two-layer SiSe2 slab by ML-r²SCAN+rVV10 (remark: this method failed a lab check) → interfacial work of separation 0.248 J/m^2